Estimated by a model fitted to DFT

[ML-estimated HSE06] m-HfO2, Y(Hf)–B(Hf) complex: E_bind (B(Hf)^{-} + Y(Hf)^{-} → (B(Hf)-Y(Hf))^{2-}, > 0 is attractive) = 0.28 eV
[surrogate r2SCAN] SiC (F-43m), Sc migration by the vacancy mechanism, 3C, on C's site, paired with a vacancy of C, charge +3: migration barrier = 5.01 eV
[ML-HSE06] rutile SnO2, W(Sn)–Sb(Sn) complex (remark: shallow levels aren't counted): (2+/3+) defect level above the top of the valence band = 1.9 eV
[ML-estimated HSE06] cubic diamond (C), Sn(C)–Si(C) complex (remark: shallow levels aren't counted): (0/+) defect level above the top of the valence band = 1.18 eV
[ML-predicted HSE06] rhombohedral LaAlO3 (R-3c), Cu on La's site next to Sc on La's site (remark: shallow levels aren't counted): (+/2+) defect level above the top of the valence band = 0.22 eV
[estimated HSE06] wurtzite AlN (P63mc), B on Al's site next to Fe on Al's site (remark: shallow levels aren't counted): donor ionization energy (0/+) = 4.89 eV
[estimated HSE06] α-Al2O3 (R-3c), C on Al's site next to interstitial Ni (remark: shallow levels aren't counted): (3+/4+) defect level above the top of the valence band = 0.38 eV
[estimated HSE06] 2H-MoS2 (P63/mmc), As on S's site next to Ta on Mo's site: E_bind (As(S)^{0} + Ta(Mo)^{-} + h⁺ → (As(S)-Ta(Mo))^{0}, > 0 is attractive) = 0.29 eV
[surrogate r2SCAN] rock-salt TiN (Fm-3m), I–vacancy pair moving on the Ti sublattice: migration barrier = 4.18 eV
[ML-predicted HSE06] beta-Si3N4 (P63/m), Zr on Si's site next to interstitial Li (remark: shallow levels aren't counted): acceptor ionization energy (−/0) = 4.27 eV
[estimated r2SCAN] Sc2O3 (Ia-3), F migration by the vacancy mechanism, bixbyite, on O's site, paired with a vacancy of O, charge +3: migration barrier = 1.05 eV
[ML-predicted HSE06] antiferrodistortive SrTiO3, Si(Ti)–S(O) complex (remark: shallow levels aren't counted): (2+/4+) defect level above the top of the valence band = 1.38 eV
[estimated HSE06] anatase TiO2 (I4_1/amd), Y(Ti)–Lu(Ti) complex (remark: shallow levels aren't counted): (0/+) defect level above the top of the valence band = 0.82 eV
[ML-predicted HSE06] wurtzite GaN, V(N)–Si(Ga) complex (remark: shallow levels aren't counted): (2+/4+) defect level above the top of the valence band = 0.1 eV
[ML-predicted HSE06] diamond cubic Si (Fd-3m), interstitial Cr next to interstitial Si: E_bind (Cr(i)^{+} + Si(i)^{0} → (Cr(i)-Si(i))^{+}, > 0 is attractive) = 1.56 eV
[ML-estimated r2SCAN] NiSi2 (Fm-3m), Sn migration by the vacancy mechanism, fluorite-type, on Ni's site, paired with a vacancy of Ni: migration barrier = 3.64 eV
[ML-predicted HSE06] h-BN (P6_3/mmc), K(i)–Cl(N) complex: E_bind (Cl(N)^{2+} + K(i)^{+} → (Cl(N)-K(i))^{3+}, > 0 is attractive) = -1.57 eV
[ML-estimated HSE06] romarchite (SnO), La(Sn)–B(Sn) complex: E_bind (B(Sn)^{+} + La(Sn)^{+} → (B(Sn)-La(Sn))^{2+}, > 0 is attractive) = 0.38 eV
[estimated HSE06] zinc-blende GaP (F-43m), Co hopping between interstitial positions, q=+3: migration barrier = 1.3 eV
[estimated HSE06] A-type La2O3, Li(i)–In(La) complex: E_bind (In(La)^{0} + Li(i)^{+} → (In(La)-Li(i))^{+}, > 0 is attractive) = 0.37 eV
[ML-HSE06] MgO (Fm-3m), Nb on Mg's site next to a vacancy of Mg: E_bind (Nb(Mg)^{3+} + V(Mg)^{-} → (Nb(Mg)-V(Mg))^{2+}, > 0 is attractive) = 1.83 eV
[ML-HSE06] wurtzite ZnO (P6_3mc), Ni–vacancy pair moving on the Zn sublattice, q=0: migration barrier = 1.42 eV
[ML-r2SCAN] fcc Ni (Fm-3m), Ru–vacancy pair moving on the Ni sublattice: migration barrier = 1.36 eV
[ML-estimated HSE06] cubic InP (F-43m), F(P)–Be(In) complex: E_bind (Be(In)^{-} + F(P)^{0} → (Be(In)-F(P))^{-}, > 0 is attractive) = 0.59 eV
[ML-predicted HSE06] bixbyite In2O3 (Ia-3), Sc on In's site next to Te on O's site: E_bind (Sc(In)^{0} + Te(O)^{2+} → (Sc(In)-Te(O))^{2+}, > 0 is attractive) = 0.54 eV
[ML-r2SCAN] rock-salt TaC (Fm-3m), Ga–vacancy pair moving on the C sublattice: migration barrier = 4.24 eV
[ML-predicted HSE06] β-Ga2O3, Ga(i)–As(O) complex (remark: shallow levels aren't counted): (2+/4+) defect level above the top of the valence band = 1.32 eV
[estimated HSE06] zinc-blende AlAs (F-43m), Co(i)–N(As) complex: E_bind (N(As)^{0} + Co(i)^{0} → (N(As)-Co(i))^{0}, > 0 is attractive) = 0.31 eV
[estimated HSE06] cubic BAs, F(i)–V(B) complex: E_bind (V(B)^{-} + F(i)^{+} → (V(B)-F(i))^{0}, > 0 is attractive) = 2.64 eV
[ML-HSE06] InGaZnO4 (P2/m), W on In's site next to interstitial Fe, an ordered alloy: E_bind (W(In)^{3+} + Fe(i)^{3+} → (W(In)-Fe(i))^{6+}, > 0 is attractive) = -2.09 eV
[ML-predicted HSE06] monoclinic ZrO2 (P21/c), Na on Zr's site next to interstitial O: E_bind (Na(Zr)^{-} + O(i)^{+} → (Na(Zr)-O(i))^{0}, > 0 is attractive) = 1.6 eV
[ML-HSE06] ZrSiO4 (I4_1/amd), Cd(Si)–Al(Zr) complex: E_bind (Al(Zr)^{-} + Cd(Si)^{2-} → (Al(Zr)-Cd(Si))^{3-}, > 0 is attractive) = -0.28 eV